Estimates, from a fitted model

Table. ML-estimated band gap [eV].
Gd₀.₈₈Eu₀.₁₂H₃O₃ (P6₃/m) is 5.57
Li₀.₅Ga₀.₉₂Zn₀.₀₈Ge₁.₅N₃ is 3.51
Co(SiSb)₃ is 0.67
MgS₇Si₂Sr₂ (P4̄2₁m) is 4.10
Rh0.5Co0.5As3 is 0.39
Fe2O8Re3 (P63mc) is 1.10
Ba3V2(SO4)4 is 2.58
KGePS₅ is 2.99
Rb₂SnI₅.₆₉Br₀.₃₁ is 1.32
SrNa₂TiS₄ is 2.67
NaMnAs₅S₁₀ is 1.81
LiPrSe₂ (R3̄m) is 2.39
Zn0.6Ca0.4O is 4.05
Ba2NaTa3O10 is 3.77
Cu₂GeSe₂.₃₉S₀.₆₁ (Imm2) is 1.05
Na₂Cd(SiSe₃)₂ is 2.69
Rb₂Ga₂Se₅ is 2.13
Nb₀.₆₁₀₇Ru₀.₃₇₄₃S₂ is 0.84
YMnB₂O₄ is 3.29
RbSm₀.₀₃Gd₀.₉₇Se₂ is 3.04
Sn₂SbS₁.₇₄Se₀.₂₆I₃ is 1.58
V₀.₀₀₀₈ZnP₀.₀₇₉₂O (P6₃mc) is 3.20
Sm₃RbSnS₇ is 2.35
Lu₃Y(SeO)₃ is 2.46